Estimates, from a fitted model

ML-estimated ε_0:
La$_{1.96}$Eu$_{0.04}$O$_{2}$S | 16.0
NaCe$_{3}$MnO$_{6}$ | 22.0
SrHf0.7Ti0.3O3 | 48.2
HS2Br2NO4 | 5.8
MgNb$_{2}$S$_{6}$ | 27.4
Ca$_{4}$BiB$_{3}$O$_{10}$ | 14.7
Er$_{2}$B$_{2}$I$_{2}$O$_{5}$ | 7.7
KAg3O2 | 8.5
Zr$_{3}$Sn$_{2}$(PbO$_{3}$)$_{5}$ (R3m, #160) | 162
CdNi$_{2}$F$_{6}$ | 5.8
Ba0.892Eu0.098Gd0.002Ti1.01O2.89 | 281
Ba2Cu(ClO)2 | 9.5
CaBa$_{3}$Sb$_{3}$O$_{12}$ | 17.7
EuFeSnSe4 | 17.3
NaNiVO$_{4}$ | 8.1
MgSnP$_{2}$ | 10.8
Ba$_{2}$Eu$_{2}$GeS$_{2}$O$_{8}$ | 11.8
Na$_{2}$CNClI$_{2}$ | 5.8
NaCoBO$_{3}$ | 8.2
PbSi0.41Ti0.59O3 | 129
Ca$_{3}$GdP$_{3}$O$_{12}$ | 9.7
Ho$_{2}$GaCoO$_{6}$ | 16.0
HoZnO$_{3}$ | 15.6
Ca$_{3}$MgNb$_{2}$O$_{9}$ | 26.6
Ba1.92Nd0.028La0.012Ce0.04MgGe2O7 | 8.8
Zn(NO$_{3}$)$_{2}$ | 5.3
LiBrO$_{3}$ | 6.6
BaCu$_{5}$O$_{6}$ | 11.3
K$_{0.6}$Na$_{0.4}$F | 5.8
Ca$_{4}$Eu$_{0.05}$Tb$_{0.95}$B$_{3}$O$_{10}$ (Cm, #8) | 10.4
BaFe$_{2}$S$_{4}$O$_{12}$ | 7.6
Fe$_{4}$Br$_{7}$ | 6.0